Estimates from a network trained on simulations for real and hypothetical materials (not first-principles results).

We ran ML-r2SCAN+rVV10 on amorphous N55Si45 at 2.362 g/cm³ (remark: a learned potential made the glass) and found that its Young's modulus is 169 GPa.
We ran ML-r2SCAN meta-GGA on Rb13Ca2HfF21 (Immm) and found that its effective mass of holes is 13.5 m_0.
When Sc6Bi3PdC2 (R3m) is calculated with ML-r2SCAN meta-GGA, the heat of formation is -0.76 eV per atom.
When a (010)-oriented surface of CdBe2Se3 (Cc) (from the bulk band edges) is calculated with ML-HSE06 hybrid DFT, the E_vac − E_VBM is 6.23 eV.
When cubic ZnCr2O4 (100) grown on tetragonal FePt (101) is calculated with ML-r2SCAN+rVV10 (remark: this method failed a lab check), the ideal work of separation is 2.61 J m⁻².
We ran ML-r2SCAN+U and HSE06 on Ca3MgFe2(CS3)6 (P-1) and found that its low-frequency dielectric constant is 9.0.
We ran ML-r2SCAN meta-GGA on the (010) surface of BAlN2 (Pmc21) and found that its surface energy is 1.39 J m⁻².
We ran ML-r2SCAN meta-GGA on SrBi(PO4)2 (P-3) and found that its electron effective mass is 2.06 m_0.
When a (100)-oriented surface of Ca2Hf3O8 (C2/m) (from the bulk band edges) is calculated with ML-r2SCAN meta-GGA, the E_vac − E_VBM is 4.48 eV.
We ran ML-r2SCAN meta-GGA on Cd2TiO4 (P4_322) and found that its κL (avg., isotopically pure, 300 K, r2SCAN-BTE) is 4.0 W/mK.
We ran ML-DD-RSH-CAM on sulfur incorporated on the nitrogen sublattice (S_N) in SrBe2N2 (I4/mcm) (remark: further charges may be stable) and found that its (+/0) CTL above the VBM is 3.77 eV.
When NaNbO3/CaHfO3 on KTaO3(001) is calculated with an ML model of a dielectric-dependent hybrid+SOC (remark: this method failed a lab check), the CBO (CaHfO3 − NaNbO3) is 3.08 eV.
We ran ML-r2SCAN meta-GGA on a (100)-oriented surface of Sr7Cl2Br12 (I4/mmm) and found that its E_vac − E_VBM is 6.79 eV.
When a MoS2 monolayer channel with an a-Ta0.8Nd0.2O2.3 dielectric is calculated with ML-r2SCAN with hybrid band edges (remark: a learned potential made the glass; this method failed a lab check; 4f levels left out), the conduction band offset (Ta0.8Nd0.2O2.3 relative to MoS2) is 1.57 eV.
When the (102) surface of Li2BaSiS4 (I-42m) is calculated with ML-r2SCAN+rVV10, the surface energy is 0.64 J m⁻².
When BaLaSbO5 (P1) is calculated with ML-r2SCAN meta-GGA, the heat of formation is -2.72 eV per atom.